# Output of a DFT surrogate (not first-principles results)

Calculations on GeNa<sub>2</sub>O<sub>24</sub>P<sub>6</sub>Sb<sub>2</sub>Sr in C2/c, #15 with ML-r2SCAN meta-GGA yield a bulk elastic modulus of 65 GPa.
Calculations on intermetallic LiNdSn<sub>2</sub> in Cmcm, #63 with ML-r2SCAN meta-GGA yield a bulk elastic modulus of 52 GPa.
Calculations on Te3NiRuRhIn3 in P-6 with ML-r2SCAN meta-GGA yield a bulk elastic modulus of 97 GPa.
With ML-r2SCAN+rVV10, we obtain for Sr2ZnBiN in P21/m a bulk elastic modulus of 47 GPa.